Values estimated by a neural network.

CaMgSe2 in Pnma | ML-r²SCAN+rVV10 | hole effective mass 0.80 m_e
MgCu$_2$ in contact with diamond(110) | ML-r²SCAN with HSE06 band edges (remark: this method failed a lab check) | n-type barrier height 4.15 eV